Neural-network predictions for materials that may not exist (not first-principles results).

triclinic Ga2HfS6Zn (No. 2), Al-on-Zn substitution, under the most favorable growth conditions for the defect by ML-r2SCAN with HSE06 band edges (remark: further charges may be stable) → midgap formation energy -0.11 eV
monoclinic NiPdTi (No. 12) by ML-DFT (r2SCAN) → electrical resistivity at 300 K 25.7 μΩ·cm
hexagonal Sb (No. 194), Zn in dilute solid solution by ML-DFT (r2SCAN) → heat of solution ΔH_sol from the pure element 0.47 eV
trigonal EuO6PdTe(2-1-12) (No. 149) by ML-DFT (r2SCAN) → work function φ 5.86 eV